Neural-network predictions (not first-principles results)

ML-r²SCAN gives a largely disordered Be3W gate on a-HfSiO4, with 7 interfacial O atoms per nm² (remark: a learned potential made the glass) a unrelaxed work of separation of 1.9 J/m².

ML-r²SCAN gives a Ru3Al gate on a-SiO2 (remark: a learned potential made the glass) a unrelaxed work of separation of 1.0 J/m².

ML-r²SCAN gives LaRh on amorphous HfO2 with 7 O/nm² between them (remark: a learned potential made the glass) a unrelaxed work of separation of 3.3 J/m².

ML-r²SCAN gives a crystalline Mo3NbC4 gate on a-Al2O3 (remark: a learned potential made the glass) a unrelaxed work of separation of 0.9 J/m².

ML-r²SCAN gives a crystalline W3Ir gate on a-HfO2, with 2 interfacial O atoms per nm² (remark: a learned potential made the glass) a unrelaxed work of separation of 3.1 J/m².

ML-r²SCAN gives IrTi on amorphous HfO2 (remark: a learned potential made the glass) a unrelaxed work of separation of 3.3 J/m².

ML-r²SCAN gives a crystalline Al3W gate on a-HfO2, with 2 interfacial O atoms per nm² (remark: a learned potential made the glass) a unrelaxed work of separation of 2.5 J/m².

ML-r²SCAN gives Zr3Al on amorphous HfO2 (remark: a learned potential made the glass) a unrelaxed work of separation of 3.3 J/m².

ML-r²SCAN gives a largely disordered PbPd gate on a-HfO2, with 7 interfacial O atoms per nm² (remark: a learned potential made the glass) a unrelaxed work of separation of 2.7 J/m².

ML-r²SCAN predicts that a crystalline Ir3Au gate on a-SiO2 (remark: a learned potential made the glass) has a unrelaxed work of separation of 0.4 J/m².

ML-r²SCAN gives a Zr3Ru gate on a-Al2O3 (remark: a learned potential made the glass) a unrelaxed work of separation of 3.4 J/m².

ML-r²SCAN predicts that a crystalline Ti3Ir gate on a-Al2O3 (remark: a learned potential made the glass) has a unrelaxed work of separation of 4.0 J/m².

ML-r²SCAN gives a crystalline MoZr gate on a-ZrO2, with 4.5 interfacial O atoms per nm² (remark: a learned potential made the glass) a unrelaxed work of separation of 3.8 J/m².

ML-r²SCAN gives a crystalline RuTc gate on a-ZrO2, with 7 interfacial O atoms per nm² (remark: a learned potential made the glass) a unrelaxed work of separation of 2.0 J/m².

ML-r²SCAN gives an Ir3Pb gate on a-HfO2 (remark: a learned potential made the glass) a unrelaxed work of separation of 0.4 J/m².

ML-r²SCAN predicts that a largely disordered La3Mo gate on a-Al2O3, with 2 interfacial O atoms per nm² (remark: a learned potential made the glass) has a unrelaxed work of separation of 3.6 J/m².